Surrogate-model predictions

At the ML-estimated r²SCAN level, diffusion of O-site Te via O vacancies in monoclinic ZrO2 (neutral) shows a migration barrier of 2.97 eV.

At the ML-r²SCAN level, Ge migration by the interstitial mechanism in Y3Al5O12 (space group Ia-3d) (garnet, charge +2) shows a migration barrier of 0.94 eV.

At the ML-HSE06 level, diffusion of C-site Co via C vacancies in 3C-SiC (+2 charge state) shows a migration barrier of 5.93 eV.

According to ML-HSE06, Sb migration by the interstitial mechanism in Ge (space group Fd-3m) (diamond-cubic, charge -1) has a migration barrier of 0.95 eV.

At the ML-HSE06 level, diffusion of Zn-site Mo via Zn vacancies in zinc-blende ZnS (+2 charge state) shows a migration barrier of 1.94 eV.

At the estimated r²SCAN level, Co migration by the interstitial mechanism in Al2O3 (space group C2/m) (θ-phase, charge +3) shows a migration barrier of 1.39 eV.

At the surrogate r²SCAN level, I migration by the interstitial mechanism in MgO (space group Fm-3m) (rock-salt, charge +1) shows a migration barrier of 1.68 eV.

At the surrogate HSE06 level, As_i diffusion in β-Ga2O3 (+1 charge state) shows a migration barrier of 0.58 eV.